{"formula": "TaC (100)/GeSe monolayer contact", "xc": "ML-r2SCAN+rVV10 with HSE06 band edges", "remark": "this method failed a lab check", "electron barrier [eV]": 0.4}